Properties predicted by machine learning for possibly hypothetical materials (not simulated directly)

When PdZn/Ge(001) is calculated with ML-r2SCAN with HSE06 band edges (remark: this method failed a lab check), the φ<sub>Bn</sub> is 0.6 eV.

We ran ML-DFT-r2SCAN on a neutral Ni vacancy in CoNiSi (Pnma) (Ni-rich) and found that its defect formation enthalpy ΔH<sub>f</sub> is 1.3 eV.

We ran ML-DFT-r2SCAN on the (211) surface of Li2HgSnTe4 (I-42m) and found that its surface formation energy is 0.3 J/m².

We ran ML-r2SCAN+rVV10 on amorphous Sb59Sn24Si17 oxide (remark: a learned potential made the glass) and found that its ΔE<sub>f</sub> is -1.7 eV/atom.